Estimated by a model fitted to DFT

When Co (10-10) (P6_3/mmc) with a CrB4 (001) (Pnnm) overlayer is calculated with ML-estimated r2SCAN+rVV10, the work of separation (WoS) is 4.41 J m⁻². We ran ML-estimated r2SCAN+rVV10 on Sb2S3 (100) (Pnma) with a LaCrO3 (100) (Pnma) overlayer and found that its work of separation (WoS) is 0.61 J m⁻².